At the ML-RPBE level, SnSc2Eu2GeO (100) in C2/m shows an O adsorption energy (RPBE) of -1.38 eV.

At the ML-r2SCAN level, Be3Hf on amorphous HfO2 with 4.5 O/nm² between them (remark: a learned potential made the glass; this method failed a lab check) shows a Φm,eff of 3.60 eV.

According to ML-HSE06, CuBaSF in P4/nmm has an electronic dielectric constant of 4.66.

At the ML-HSE06 level, CdLiTeCl in C2/m shows a predicted energy band gap of 2.68 eV.

At the ML-r2SCAN level, La2YLi in I4/mmm shows a formation enthalpy of 0.03 eV per atom.

According to ML-r2SCAN+rVV10, ThTe(110) on an IrO2(110) substrate (remark: this method failed a lab check) has a work of separation per unit area of 4.36 J m-2.

According to ML-HSE06, SnTiSc2O6 in P-1 has an electronic dielectric constant of 4.81.

At the ML-r2SCAN level, Ru2Al2MgY4Li2 in Cmmm shows a predicted energy band gap of 0.00 eV.